{"formula": "MgMnAlS4", "sg": "Imma", "xc": "ML-r2SCAN, quasi-harmonic to first order", "r2SCAN-calculated average linear thermal expansivity at T = 300 K [×10⁻⁶ K⁻¹]": 8.3}
{"formula": "NiSe", "sg": "P213", "xc": "ML-r²SCAN", "predicted electronic band gap [eV]": 0.00}
{"formula": "crystalline TiVC2 gate electrode on ZrO2", "xc": "ML-r²SCAN", "remark": "a learned potential made the glass", "unrelaxed work of separation [J/m²]": 1.50}
{"formula": "MgMnTeSe", "sg": "R3m", "xc": "ML-r2SCAN and r2SCAN+rVV10", "static dielectric constant": 7.6}
{"formula": "KRb2Ag3F6", "sg": "P4/mmm", "xc": "ML-HSE06 with spin-orbit coupling where it matters, averaged at 300 K, over all directions", "direction-averaged hole mass from HSE06 [m0]": 1.43}
{"formula": "cubic Si(111) grown on cubic CdTe(110)", "xc": "ML-r2SCAN+rVV10", "remark": "this method failed a lab check", "ideal work of separation (W_sep) [J/m²]": 1.26}
{"formula": "Ca2AgGa7", "sg": "P4mm", "xc": "ML-r²SCAN", "bulk modulus [GPa]": 64}
{"formula": "HfNiRhIr(001)", "sg": "Pmmm", "xc": "ML-r²SCAN", "vacuum work function [eV]": 4.53}
{"formula": "In(001)/PdSe2 monolayer junction", "xc": "ML-r2SCAN+rVV10", "unrelaxed work of separation W_sep [J/m²]": 0.68}
{"formula": "interface of In0.125Ga0.875As with In0.4375Al0.5625As, strained to In0.8125Ga0.1875As (110)", "xc": "ML-HSE06+SOC", "remark": "this method failed a lab check", "valence band discontinuity ΔEv (positive if higher in In0.125Ga0.875As) [eV]": 0.39}
{"formula": "Mg3In2Pt3O12", "sg": "Ia-3d", "xc": "ML-r2SCAN, quasi-harmonic to first order", "r2SCAN-calculated average linear thermal expansivity at T = 300 K [×10⁻⁶ K⁻¹]": 8.6}
{"formula": "Sc2GaO(10-11)", "sg": "P6_3/mmc", "xc": "ML-r²SCAN", "vacuum work function [eV]": 3.43}
{"formula": "Al4Ga4AgTe2As7", "sg": "P-4m2", "xc": "ML-HSE06", "predicted electronic band gap [eV]": 1.13}
{"formula": "NaCdP(100)", "sg": "P4/nmm", "xc": "ML-r²SCAN", "surface energy per unit area [J/m²]": 0.55}
{"formula": "crystalline Ni3Ir gate electrode on ZrO2, interfacial oxygen 7 nm⁻²", "xc": "ML-r²SCAN", "remark": "a learned potential made the glass; this method failed a lab check", "effective work function [eV]": 5.66}
{"formula": "BiNbO4", "sg": "Imm2", "case": "calculated at 300 K", "xc": "ML-r²SCAN", "monoisotopic lattice thermal conductivity [W/m·K]": 2.02}
{"formula": "Y5Al15Co16B3", "sg": "Fm-3m", "case": "(211) surface", "xc": "an ML model of the study of adsorption in HSE06 (starting from r2SCAN+rVV10's structures)", "H adsorption energy (HSE06) [eV]": -1.14}
{"formula": "crystalline HfMoC2 gate electrode on HfO2, interfacial oxygen 2 nm⁻²", "xc": "ML-r²SCAN", "remark": "a learned potential made the glass", "unrelaxed work of separation [J/m²]": 3.74}
{"formula": "Y3GaHgAu2CO10", "sg": "P2_1", "xc": "ML-HSE06", "predicted electronic band gap [eV]": 2.45}
{"formula": "amorphous Si0.67Mg0.24Y0.09O0.99N0.49", "xc": "ML-r²SCAN", "remark": "a learned potential made the glass", "predicted bandgap with tail states [eV]": 3.51}
{"formula": "YCo6P4(11-20)", "sg": "P-6m2", "xc": "ML-RPBE", "E_ads(H) from RPBE [eV]": -0.84}
{"formula": "Sr3GaN3", "sg": "P63/m", "case": "neutral N vacancy, N-rich", "xc": "ML-r²SCAN", "defect formation energy [eV]": 1.27}
{"formula": "Nb dissolved in Au at 700 K", "xc": "ML-r²SCAN", "grain-boundary segregation free energy ΔG_seg [eV]": -0.19}
{"formula": "NaRb2Fe(CO3)(PO4)", "sg": "P2_1", "xc": "ML-r2SCAN+U", "predicted electronic band gap [eV]": 3.44}
{"formula": "Ga5As3S3", "sg": "Cm", "xc": "ML-r2SCAN+rVV10", "rigidity modulus [GPa]": 35.1}
{"formula": "monolayer BiOBr on 1T-TaSe2", "xc": "ML-r2SCAN+rVV10 with HSE06 band edges", "remark": "this method failed a lab check", "n-type SBH [eV]": 0.17}
{"formula": "Mo(110)–zircon-structured YPO4(100) interface", "xc": "ML-r2SCAN+rVV10", "remark": "this method failed a lab check", "separation work [J/m²]": 1.02}
{"formula": "Au2CuGa", "sg": "P21/m", "case": "(012) surface", "xc": "ML-r²SCAN", "surface energy per unit area [J/m²]": 0.85}
{"formula": "LiVCoGa", "sg": "Cm", "xc": "ML-r²SCAN", "electron effective mass [m0]": 1.16}
{"formula": "monoclinic Ta2O5(100)/tetragonal CuInS2(110) interface", "xc": "ML-r2SCAN+rVV10 with HSE06 band edges", "valence band discontinuity ΔEv (positive if higher in Ta2O5) [eV]": -3.06}
{"formula": "Sn0.9Ga0.1O1.95 on a 4H-SiC substrate", "xc": "ML-r2SCAN with hybrid band edges", "remark": "a learned potential made the glass; this method failed a lab check", "electron tunneling barrier [eV]": -1.85}
{"formula": "ErSi on AlN(000-1)", "xc": "ML-r2SCAN with HSE06 band edges", "remark": "this method failed a lab check; 4f levels left out", "n-type SBH [eV]": 2.67}